Surrogate-model predictions

At the ML-estimated HSE06 level, Ca on Sn's site next to Cd on Sn's site in rutile SnO2 shows a complex binding energy, Ca_Sn(0) + Cd_Sn(+1) → Ca_Sn–Cd_Sn(+1) of 1.24 eV.

At the ML-r2SCAN level, Zn(Si) diffusing via V(Si), q = -4 in silicon shows a long-range migration barrier of 1.82 eV.

At the ML-HSE06 level, Ca on Ga's site next to O on Sb's site in zinc-blende GaSb (F-43m) shows a complex binding energy, Ca_Ga(-1) + O_Sb(0) → Ca_Ga–O_Sb(-1) of 1.21 eV.

At the ML-HSE06 level, As on the Si sublattice and the Sr-on-Si substitution side by side in α-quartz SiO2 (remark: shallow levels aren't counted) shows a transition level above valence band (-1/-3) of 6.17 eV.

According to ML-estimated HSE06, the Ge-on-Si substitution and a vacant Si site side by side in zinc-blende SiC (remark: shallow levels aren't counted) has a (+1/0) level measured from the valence band maximum of 0.06 eV.

According to surrogate HSE06, an extra Cl atom between lattice sites and substitutional Si on the La site side by side in rhombohedral perovskite LaAlO3 has a binding energy (positive if they attract) (Si_La(+1) + Cl_i(+2) → Si_La–Cl_i(+3)) of 1.03 eV.

According to ML-predicted HSE06, the first-neighbour pair formed by Ba at a site normally held by Sn and the Sn monovacancy in litharge-type SnO has a defect-pair binding energy for Ba_Sn(0) + v_Sn(-2) → Ba_Sn–v_Sn(-2) of 0.55 eV.

At the surrogate HSE06 level, Ba on W's site next to Cl on Se's site in bulk 2H-WSe2 shows an energy gain upon Ba_W(-3) + Cl_Se(0) → Ba_W–Cl_Se(-3) of 1.63 eV.